Machine-learning estimates for known or invented materials:

[ML-r2SCAN+rVV10] Ir3Fe4Zn2S6 (Cmcm, No. 63): lowest plasma frequency = 0.5 eV
[ML-r²SCAN] Hf2GePt5 (Pbam): lowest plasma frequency = 1.8 eV
[ML-r²SCAN] Ga4PtZr (Pmma, No. 51): lowest plasma frequency = 3.1 eV
[ML-r²SCAN] Sm4Sn3Co2 (P2/m): lowest plasma frequency = 1.3 eV
[ML-r²SCAN] Ba2Mn3Si4Sn (P-4m2): lowest plasma frequency = 1.1 eV
[ML-r²SCAN] Hf4CrCo3Ge6As2 (P42mc): lowest plasma frequency = 1.4 eV
[ML-r²SCAN] Zr2Mo3 (P4/mmm, No. 123): lowest plasma frequency = 3.9 eV
[ML-r²SCAN] Zn4AgNi (C2/m, No. 12): lowest plasma frequency = 6.7 eV